compound	symmetry	system	method	remark	result
LiV4O10	P-1	-	ML-r2SCAN+U	-	electron effective mass m* 5.0 mₑ
InHfSbS5	P-4	-	ML-r2SCAN	-	electronic contribution to the dielectric constant from r2SCAN 7.69
PbZr3(001) slab	P42/n, no. 86	-	ML-RPBE	-	E_ad of H using RPBE -1.02 eV
amorphous Au69La31 oxide	-	-	ML-r2SCAN+rVV10	a learned potential made the glass	formation energy per atom -1.72 eV atom⁻¹
Ta2PbZnO8	C2/c, no. 15	temperature: 300	ML-r2SCAN	-	isotropic average of the lattice thermal conductivity tensor at room temperature without isotopic disorder (phonon Boltzmann equation, r2SCAN meta-GGA) 3.6 W/m-K
PtPd2Rh(10-10) slab	P63/mmc, no. 194	-	ML-r2SCAN	-	workfunction 5.09 eV
P63/mmc InSe(0001) on Fd-3m C(111)	-	-	ML-r2SCAN+rVV10 with HSE06 band edges	-	valence band offset (InSe relative to C) 1.22 eV
tungsten	-	dilute solid solution of rhodium	ML-r2SCAN	-	solution energy E_sol (elemental solute reference) 0.97 eV
Co3B2Pd3	R-3c, no. 167	-	ML-r2SCAN	-	ħω_p 3.39 eV
zirconium sesquioxide	Cmmm, no. 65	-	ML-r2SCAN	-	ħω_p 3.13 eV
Bi0.5La0.5InO3–SrHfO3 heterointerface, (001) orientation, at the in-plane lattice constant of BaSn0.5Ti0.5O3	-	-	an ML model of a dielectric-dependent hybrid with spin–orbit coupling	this method failed a lab check	valence band offset (La0.5Bi0.5InO3 relative to SrHfO3) 1.12 eV
Al2CaBa2Sb4	C2/m, no. 12	-	ML-r2SCAN+rVV10	-	modulus of rigidity 20.8 GPa
YAl3O6	R-3, no. 148	Al_i migration, ion charge: 3, path: the easiest	ML-HSE06 on a learned potential's paths	-	diffusion energy barrier 1.57 eV
MgHfGa	Pm	(001) surface	ML-r2SCAN	-	E_surf 1.12 J/m²
MnSbSe2Cl	C2/m, no. 12	-	ML-r2SCAN+rVV10	-	electron effective mass m* 0.42 mₑ
CdRu2Y3	P4/mmm, no. 123	-	ML-r2SCAN	-	ħω_p 4.68 eV
Zn3Al9Ge	P63/mmc	-	ML-r2SCAN	-	modulus of rigidity 26.0 GPa
monolayer ZrSe2 on CoSi2(110)	-	-	ML-r2SCAN+rVV10	-	work of separation without relaxation 0.76 J/m²
amorphous Si54Y41La5 oxynitride with 8% N	-	-	an ML model of a learned potential	-	dens. 3.87 g/cc
amorphous Se64Te23P13	-	-	ML-r2SCAN+rVV10	a learned potential made the glass	formation energy per atom 0.07 eV atom⁻¹
Hf4PdAs2Te4(10-1) slab	P2/m, no. 10	-	ML-r2SCAN	-	E_surf 0.35 J/m²
molybdenum(VI) oxide	P31m, no. 157	oxygen–molybdenum anti-site defect pair, charge: 0	ML-r2SCAN	-	formation energy of a pair of neighbouring anti-site defects 8.10 eV
InKTeS	I212121, no. 24	-	ML-r2SCAN+rVV10	-	electron effective mass m* 0.30 mₑ
Y6BiSbW4O24	P3m1, no. 156	-	ML-r2SCAN	-	predicted E_gap 2.71 eV